Every entry in this file is a machine-learned estimate of what the listed functional would return, not a calculated or measured result. Some random noise has been added.

The value we adopt for the ML-estimated r2SCAN minimum segregation energy (interface minus semiconductor interior, at the most favourable site) of Mo3Si on Ge(110) with interstitial Nb at the interface (remark: an idealized interface) is about -3.8 eV.
ML-estimated HSE06 | Be substituting for W and a single Hf adatom side by side in monolayer WS2 | binding energy (cost of moving the two defects far apart, all species neutral) | about 5.4 eV
The ML-estimated HSE06 functional places the pair binding energy (neutral charge states, negative if unbound) for one In atom in place of a host Si atom directly beside Y on the Ge sublattice in SiGe at 0.3 eV.
The ML-estimated r2SCAN prediction for the relaxed separation work (lower of the values for leaving the impurity on the film or on the substrate) of an overlayer of Ru(0001) on Si-ended La2SiO5(010) (X1 oxyorthosilicate structure) with 4.8 atoms of N per square nanometre at the buried interface (remark: not checked against measurements) is 0.68 J/m2.
According to ML-estimated r2SCAN+rVV10, the relaxed separation energy per unit area for a layer of Ru(0001) on a substrate of SrF2(110) (fluorite structure) with an amount of Si equivalent to 1/2 ML sandwiched between them (remark: this method failed a lab check: a work of adhesion's change between two substrates) equals about 0.6 J/m2.
Going by ML-estimated HSE06, the interstitial detachment energy (cost of moving the added interstitial far from the cluster, all species neutral) for the complex formed when interstitial Li joins the vacancy-dopant cluster Ge2V in silicon should be 1.89 eV.
For the 1NN complex of Be occupying one Ge site with substitutional C on the Ge site in germanium, the ML-estimated HSE06 defect-pair binding energy (all species neutral, positive for attraction) is 0.6 eV.
Within ML-estimated r2SCAN, the segregation energy (dopant energy at the best interface site minus that inside the semiconductor) for the W interstitial in the interfacial region of CoSi (FeSi type)/Si(110) (remark: an idealized interface) comes to -3.9 eV.
With exchange and correlation described by ML-estimated r2SCAN, the relaxed interfacial work of separation for the interface between Tl(0001) and α-cristobalite-type SiO2(001) containing an amount of B equivalent to 2/3 ML (remark: not checked against measurements) is about 0.07 J/m2.
In this work, the work of separation (relaxed separated slabs minus the joined interface, per unit area, with the impurity on its preferred side) for Re(0001) deposited over 0.38 ML of Cl on MnP-type PdSi(011) (remark: not checked against measurements) at the ML-estimated r2SCAN level is 0.6 J/m2.
What does ML-estimated HSE06 give for the neutral-pair binding energy of a pair of adjacent defects in SiGe, ordered as zinc blende (the real alloy is random) comprising Mg occupying one Si site and substitutional Bi on the Si site? 0.9 eV.
For the relaxed separation energy per unit area for the Pt(111)/MgO(110) (rock salt structure) junction incorporating 12.6 atoms/nm² of B (remark: this method failed a lab check: a work of adhesion's change between two substrates), the ML-estimated r2SCAN+rVV10 value is 3.4 J/m2.
Within ML-estimated HSE06, the capture energy (drop in energy on adding one neutral interstitial to the neutral cluster) for silicon containing one Ag atom in an interstitial position attached to a vacancy decorated with two Se on adjacent substitutional sites comes to 3.40 eV.
